Note: every value here is a machine-learned estimate of the named method's result; none was calculated or measured. Some random noise has been added.

The ML-HSE06 data give the neutral-interstitial binding energy for germanium containing an extra Pt atom between lattice sites attached to a vacancy whose nearest neighbours include three C as 3.2 eV.
For reference, the ML-HSE06 trap binding energy (last interstitial only, all species neutral, positive if trapped) for silicon containing an interstitial Ni atom attached to the Be2V complex is 2.56 eV.
The trapping energy (energy released when the neutral cluster binds one more neutral interstitial) that ML-HSE06 assigns to the P3V complex in Si (Fd-3m) with an extra Cr atom between lattice sites attached is 2.6 eV.
With the ML-HSE06 functional, the defect-defect binding energy for Si containing an interstitial Hf atom and substitutional Ag on the Si site as nearest neighbours (remark: all defects neutral) works out to 2.4 eV.
For a complex of one vacancy and one In and three Ga on adjoining lattice sites in germanium, the total binding energy (fully separated minus clustered, neutral charge states throughout) expected from ML-HSE06 is 3.1 eV.
For a single Mg atom replacing Ge and the Nb_i defect on neighbouring sites in germanium, the pair binding energy (energy of the isolated neutral defects minus that of the neutral pair) at the ML-HSE06 level of theory is 2.06 eV.
Evaluating the stepwise interstitial binding energy for the Nb interstitial trapped by a complex of one vacancy and three In on adjoining lattice sites in Ge (remark: all defects neutral) with ML-HSE06 gives about 2.18 eV.
Applied to the Al_i defect added to a cluster of four Mg substituted next to a vacancy in germanium, ML-HSE06 gives the interstitial binding energy (relative to the existing neutral cluster and a distant neutral interstitial, positive if bound) as 3.50 eV.
The ML-HSE06 functional places the neutral binding energy (referenced to the two isolated neutral defects, positive if pairing is favoured) for the first-neighbour pair formed by the Ag interstitial and Bi substituting for Si in silicon at -0.49 eV.
The ML-HSE06 data give the binding energy (energy released when two neutral defects form a neutral pair) for Bi substituting for Si immediately neighbouring the Ta_i defect in SiGe as about -0.5 eV.
